Estimated by a model fitted to DFT

Within ML-estimated HSE06, Ge on C's site next to Sc on Si's site in 4H-SiC (remark: shallow levels aren't counted) is found to have a position of the +2/+1 level above the VBM of 0.28 eV.
The N monovacancy and an interstitial Cl atom side by side in bulk hexagonal BN was studied in surrogate HSE06 (remark: shallow levels aren't counted), where its thermodynamic charge transition level (+1/0) from the valence band equals 2.16 eV.